Estimates, from a fitted model

ML-estimated enthalpy of formation [eV/atom]
BrCl5 | -0.14
V3W | -0.05
NbGaTe4 | -0.47
Tc2Sb3 | -0.12
SbCoF3 | -1.95
RbPH9N3O15 | -0.93
Cu3Y5 | -0.23
CsLaO2 | -2.86